Surrogate-model predictions

With ML-estimated r2SCAN+rVV10, we obtain for C2/m TaSb2(001) on Im-3m V(100) an interfacial work of separation of 3.59 J/m^2.

Calculations on CoPt(001) (P4/mmm) deposited on TaB2(0001) (P6/mmm) with ML-estimated r2SCAN+rVV10 yield an interfacial work of separation of 6.03 J/m^2.